Surrogate-model predictions

ML-estimated HSE06 gives the Te–vacancy complex (Te_O–V_Zr) in ordered Hf0.5Zr0.5O2 (space group No. 7) (an ordered alloy) (remark: shallow levels aren't counted) an ε(-2/0) − E_v of 2.71 eV.
ML-HSE06 gives As on N's site next to Cl on N's site in wurtzite GaN (space group P63mc) (remark: shallow levels aren't counted) an ε(0/+2) − E_v of 2.99 eV.
estimated HSE06 gives the Be–F complex (Be_Al–F_O) in α-alumina (space group No. 167) a pair binding energy for Fermi energy at mid-gap (positive means attraction) of 1.02 eV.
surrogate HSE06 predicts that the F–F complex (F_Se–F_Se) in 2H-tungsten diselenide (space group No. 194) (remark: shallow levels aren't counted) has an ε(+1/+2) − E_v of 0.5 eV.
surrogate HSE06 gives the Cd–Ni complex (Cd_Ga–Ni_Ga) in monoclinic gallium oxide a pair binding energy for Fermi level at the host's own trapped hole's level (positive means attraction) of 0.2 eV.
ML-estimated HSE06 gives the Mn–Cr complex (Mn_Hf–Cr_i) in m-hafnium oxide a pair binding energy for Mn_Hf^{-1} + Cr_i^{+2} → (Mn_Hf-Cr_i)^{+1} (positive means attraction) of 2.07 eV.
surrogate HSE06 predicts that Ge on Si's site next to a vacancy of C in 3C-SiC (space group F-43m) has a pair binding energy for Ge_Si^{0} + V_C^{+2} → (Ge_Si-V_C)^{+2} (positive means attraction) of 0.43 eV.
surrogate HSE06 gives Cl on O's site next to Nb on Zn's site in wurtzite ZnO (space group P63mc) a pair binding energy for Fermi energy at the valence band edge (positive means attraction) of -1.56 eV.